Machine-learning estimates, not calculations

At the ML-HSE06 level, the complex formed by Mn at an interstitial site and Ni at an interstitial site (Mn(i)–Ni(i)) in diamond cubic silicon shows an association energy (energy cost of separating the pair) for p-type limit, E_F = E_v of 0.22 eV.
According to ML-HSE06, the complex formed by a substitutional P impurity and H at an interstitial site (P(C)–H(i)) in cubic carbon [#227] has an association energy (energy cost of separating the pair) for neutral defects of 2.38 eV.
According to ML-HSE06, the complex formed by substitutional Li on the In site and substitutional O on the P site (Li(In)–O(P)) in zinc blende indium(III) phosphide [#216] has an association energy (energy cost of separating the pair) for Li(In)^1- + O(P)^1+ ⇌ (Li(In)-O(P))^0 of 1.17 eV.
At the ML-predicted HSE06 level, Ga on S's site next to Hf on Mo's site in 2H-MoS2 [P63/mmc] shows an association energy (energy cost of separating the pair) for Ga(S)^1+ + Hf(Mo)^1- ⇌ (Ga(S)-Hf(Mo))^0 of 0.98 eV.
At the ML-HSE06 level, the complex formed by antisite S on the Zn sublattice and substitutional Sb on the Zn site (S(Zn)–Sb(Zn)) in zinc blende ZnS shows an association energy (energy cost of separating the pair) for S(Zn)^2- + Sb(Zn)^1- ⇌ (S(Zn)-Sb(Zn))^3- of -0.1 eV.
According to ML-estimated HSE06, Cu on Zr's site next to K on Hf's site in HfZrO4 [Pc] (an ordered alloy) has an association energy (energy cost of separating the pair) for neutral defects of 1.89 eV.
According to ML-estimated HSE06, the complex formed by Cl at an interstitial site and H at an interstitial site (Cl(i)–H(i)) in wurtzite aluminum nitride [#186] has an association energy (energy cost of separating the pair) for Cl(i)^1- + H(i)^1+ ⇌ (Cl(i)-H(i))^0 of 1.77 eV.
According to surrogate HSE06, the complex formed by substitutional As on the O site and a native O interstitial (As(O)–O(i)) in rutile stannic oxide has an association energy (energy cost of separating the pair) for As(O)^3+ + O(i)^1+ ⇌ (As(O)-O(i))^4+ of 2.84 eV.
According to ML-HSE06, the complex formed by substitutional F on the O site and N at an interstitial site (F(O)–N(i)) in cubic scandia [#206] has an association energy (energy cost of separating the pair) for F(O)^1+ + N(i)^1- ⇌ (F(O)-N(i))^0 of 0.71 eV.
At the ML-predicted HSE06 level, the complex formed by substitutional F on the O site and Fe at an interstitial site (F(O)–Fe(i)) in rock salt magnesia shows an association energy (energy cost of separating the pair) for F(O)^1+ + Fe(i)^2+ ⇌ (F(O)-Fe(i))^3+ of -0.87 eV.
According to estimated HSE06, the complex formed by substitutional Ge on the La site and Cr at an interstitial site (Ge(La)–Cr(i)) in A-type lanthana has an association energy (energy cost of separating the pair) for Ge(La)^1+ + Cr(i)^4+ ⇌ (Ge(La)-Cr(i))^5+ of 0.65 eV.
According to estimated HSE06, the complex formed by substitutional F on the O site and Be at an interstitial site (F(O)–Be(i)) in monoclinic IGZO [#10] (ordered alloy phase) has an association energy (energy cost of separating the pair) for neutral defects of -0.51 eV.
According to ML-HSE06, Ta on Zr's site next to interstitial Be in monoclinic ZrO2 [P21/c] has an association energy (energy cost of separating the pair) for Ta(Zr)^1+ + Be(i)^0 ⇌ (Ta(Zr)-Be(i))^1+ of 0.25 eV.
At the surrogate HSE06 level, the complex formed by substitutional Na on the B site and substitutional O on the As site (Na(B)–O(As)) in c-boron arsenide shows an association energy (energy cost of separating the pair) for neutral defects of 3.04 eV.
At the ML-HSE06 level, the complex formed by substitutional Ca on the Ga site and substitutional Mg on the Ga site (Ca(Ga)–Mg(Ga)) in beta-gallium(III) oxide shows an association energy (energy cost of separating the pair) for Ca(Ga)^1+ + Mg(Ga)^0 ⇌ (Ca(Ga)-Mg(Ga))^1+ of 0.72 eV.
According to estimated HSE06, Cd on Al's site next to a vacancy of As in zinc-blende AlAs [F-43m] has an association energy (energy cost of separating the pair) for Cd(Al)^1- + V(As)^1+ ⇌ (Cd(Al)-V(As))^0 of 1.32 eV.
According to estimated HSE06, In on Ga's site next to Ta on Ga's site in wurtzite GaN [P63mc] has an association energy (energy cost of separating the pair) for In(Ga)^0 + Ta(Ga)^0 ⇌ (In(Ga)-Ta(Ga))^0 of 0.1 eV.
According to ML-HSE06, the complex formed by an O vacancy and Cu at an interstitial site (V(O)–Cu(i)) in m-hafnia has an association energy (energy cost of separating the pair) for neutral defects of 1.71 eV.
At the ML-predicted HSE06 level, the complex formed by substitutional La on the Al site and Ni at an interstitial site (La(Al)–Ni(i)) in α-aluminum oxide [#167] shows an association energy (energy cost of separating the pair) for La(Al)^0 + Ni(i)^0 ⇌ (La(Al)-Ni(i))^0 of 0.34 eV.
At the estimated HSE06 level, the complex formed by substitutional B on the Ge site and substitutional Na on the Ge site (B(Ge)–Na(Ge)) in zinc blende Si0.5Ge0.5 (ordered alloy phase) shows an association energy (energy cost of separating the pair) for p-type limit, E_F = E_v of 0.7 eV.
According to ML-predicted HSE06, C on P's site next to Sr on Ga's site in zinc-blende GaP [F-43m] has an association energy (energy cost of separating the pair) for C(P)^1- + Sr(Ga)^1+ ⇌ (C(P)-Sr(Ga))^0 of 0.92 eV.
At the surrogate HSE06 level, interstitial H next to interstitial vanadium (V, which isn't a vacancy) in 2H-WS2 [P63/mmc] shows an association energy (energy cost of separating the pair) for H(i)^0 + vanadium(i)^1+ ⇌ (H(i)-vanadium(i))^1+ of 1.55 eV.
According to ML-HSE06, the complex formed by substitutional P on the Te site and C at an interstitial site (P(Te)–C(i)) in cubic cadmium telluride has an association energy (energy cost of separating the pair) for P(Te)^1- + C(i)^0 ⇌ (P(Te)-C(i))^1- of 0.67 eV.
According to surrogate HSE06, the complex formed by substitutional Ge on the Si site and substitutional S on the C site (Ge(Si)–S(C)) in 3C-silicon carbide [#216] has an association energy (energy cost of separating the pair) for Ge(Si)^0 + S(C)^2+ ⇌ (Ge(Si)-S(C))^2+ of -0.09 eV.